RhTe(10-10) on top of rhombohedral Al2O3(0001) was studied in ML-r²SCAN+rVV10 (remark: this method failed a lab check), where its work of separation equals 0.5 J/m².
Within ML-r²SCAN+rVV10, YRh2(111) on top of BaAu2O4(110) (remark: this method failed a lab check) is found to have a work of separation of 4.8 J/m².